Calculated results with some random noise added

Al2O3 in R-3c, Si migration by the interstitial mechanism, corundum, charge 0
functional: approximate HSE06 hybrid DFT
migration barrier (within the (0 0 1) plane): 1.84 eV

rutile germanium dioxide in P42/mnm, tetragonal, germanium-vacancy-assisted migration of germanium-site silicon, q = -4
functional: approximate r2SCAN meta-GGA
migration barrier (along [0 0 1]): 2.49 eV

zinc-blende gallium arsenide in F-43m, cubic, molybdenum hopping between interstitial positions, q = +2, unpaired electrons: 2
functional: approximate HSE06 hybrid DFT
remark: If the spin changes on the way, to 4 unpaired electrons, the barrier in r2SCAN could be as low as 1.17 eV; If the spin changes on the way, to 4 unpaired electrons, the barrier in HSE06 could be as low as 1.20 eV
migration barrier (in all three dimensions): 1.29 eV

YOF in R-3m, Zn migration by the interstitial mechanism, rhombohedral, charge +2
functional: approximate HSE06 hybrid DFT
migration barrier (within the (0 0 1) plane): 2.74 eV

ordered ferroelectric HZO in Pc, monoclinic, aluminum hopping between interstitial positions, q = +3
functional: approximate HSE06 hybrid DFT
migration barrier (along [1 0 0]): 2.37 eV

HfO2 in P21/c, Ni migration by the interstitial mechanism, monoclinic, charge 0
functional: approximate r2SCAN meta-GGA
migration barrier (within the (1 0 0) plane): 1.46 eV

ordered zinc-blende GaInAs2 in P-4m2, tetragonal, beryllium hopping between interstitial positions, q = +2
functional: approximate r2SCAN meta-GGA
migration barrier (within the (0 0 1) plane): 0.57 eV

garnet YAG in Ia-3d, cubic, nitrogen hopping between interstitial positions, q = +3
functional: approximate r2SCAN meta-GGA
migration barrier (in all three dimensions): 0.95 eV